Estimates for ideal, clean interfaces

surrogate r²SCAN+rVV10 predicts that Pm-3m FeCo(110) on P63/mmc Be(10-10) has a work of separation of 4.33 J/m². surrogate r²SCAN+rVV10 predicts that cubic SrMg (100) covered by orthorhombic LaRh (111) has a work of separation of 1.61 J/m². surrogate r²SCAN+rVV10 predicts that orthorhombic PtO₂ (100) covered by rosiaite-type PbSb₂O₆ (11-20) has a work of separation of 1.47 J/m². surrogate r²SCAN+rVV10 gives fcc Ag (111) covered by cubic MgPd (100) a work of separation of 2.45 J/m².